Values estimated by a neural network for materials that may not exist (not simulated directly).

We ran ML-r2SCAN+rVV10 on LiScSe2 in Fd-3m and found that its estimated band-gap energy is 1.5 eV.

When As4Ge2O13Ru2 in No. 32 is calculated with ML-HSE06, the ion-clamped dielectric constant is 3.7.

We ran ML-r2SCAN+rVV10 on thallium lanthanum neptunium sulfide (Tl2LaNpS4) in No. 10 and found that its valence-band hole effective mass is 1.9 m_0.

We ran ML-HSE06 on Li3SbS4 in Pmn21 and found that its estimated band-gap energy is 3.3 eV.

We ran an ML model of the study of a defect (r2SCAN, against HSE06's band edges, with one trapped carrier's self-interaction removed) on H at an interstitial site (H_i) in hafnium tin oxide (HfSnO4) in No. 65 (remark: further charges may be stable) and found that its energy of formation of the defect with the Fermi energy at the gap centre, in the growth limit that favours it is 0.1 eV.

When Tl2SrCu(IO2)6 in Fmmm is calculated with ML-r²SCAN, the estimated band-gap energy is 0.9 eV.

When CaSc8Zn24Ga7Ir28 in P4/mmm is calculated with ML-r²SCAN, the E_form is -0.6 eV/atom.

When a neutral vacant In site (Va_In) in Ba-Ag-In compound BaAg3In4 in No. 123 (In-rich) is calculated with ML-r²SCAN, the E_f is 0.9 eV.

When hafnium rhodium boride (Hf11RhB24) in No. 166 is calculated with ML-r²SCAN, the bulk modulus B_0 is 254 GPa.

We ran ML-r²SCAN on AsO6VW in No. 160 and found that its elastic shear modulus is 50 GPa.

When the B2CCl4Sc5(11-23) surface in No. 160 is calculated with ML-r²SCAN, the work function φ is 3.6 eV.

When silicon magnesium oxide glass (Si0.87Mg0.13O1.87) is calculated with an ML model of a learned potential, the mass density is 2.2 g/cm³.

When the Mg_Cu–Cu_Mg double antisite in magnesium copper nickel fluoride (MgCu4Ni3F16) in No. 41 (charge: 0) is calculated with ML-r²SCAN, the E_f (close antisite pair) is 0.3 eV.

We ran ML-r2SCAN+rVV10 on the AsK3P3RbS12(010) surface in No. 1 and found that its ionisation energy is 5.3 eV.

We ran ML-r²SCAN on As4O9Zn in No. 13 and found that its E_form is -1.3 eV/atom.

We ran ML-HSE06 on Eu2InO7Sb in No. 74 and found that its estimated band-gap energy is 2.6 eV.

We ran ML-r2SCAN+rVV10 on amorphous Si51Al49 oxynitride with 55% N (remark: a learned potential made the glass) and found that its Young's modulus (Y) is 191 GPa.

When the (011) surface of BaY12Ta4AgC15 in Fmmm is calculated with ML-r²SCAN, the E_surf is 1.3 J/m2.

When amorphous Si44Ti30La14Mg12 oxide is calculated with ML-r²SCAN (remark: a learned potential made the glass), the formation energy is -3.1 eV/atom.

When Te-Sn glass (41 at.% Sn, balance Te) is calculated with ML-r2SCAN+rVV10 (remark: a learned potential made the glass), the mass density is 5.9 g/cm³.

We ran an ML model of a dielectric-dependent hybrid + SOC on the NaSbO3/KTa0.5Nb0.5O3 heterojunction, coherently strained to (001)-oriented SrTiO3 (remark: this method failed a lab check) and found that its valence band offset (NaSbO3 relative to KTa0.5Nb0.5O3) is -0.7 eV.

When the Zn0.4375Cd0.5625Se/In0.4375Al0.125Ga0.4375As heterojunction, coherently strained to (001)-oriented InP is calculated with ML-HSE06 + SOC (remark: this method failed a lab check), the valence band offset (Zn0.4375Cd0.5625Se relative to In0.4375Al0.125Ga0.4375As) is -0.8 eV.

When I41/a CaMoO4(001) on Fd-3m Si(110), fit 4 is calculated with ML-r2SCAN+rVV10 with HSE06 band edges, the valence band offset (CaMoO4 relative to Si) is -3.9 eV.

We ran ML-r2SCAN with HSE06's shift on Te-Mg-Ge glass (18 at.% Mg and 8 at.% Ge, balance Te) (remark: a learned potential made the glass; this method failed a lab check) and found that its estimated E_Tauc is 0.8 eV.